Predictions of a model fitted to DFT for real and hypothetical materials (not first-principles results):

Q: What does ML-r2SCAN+rVV10 give for Si0.53Sr0.33Ta0.14O1.74 glass (remark: a learned potential made the glass)?
A: The energy of formation ΔEf is -3.14 eV atom⁻¹.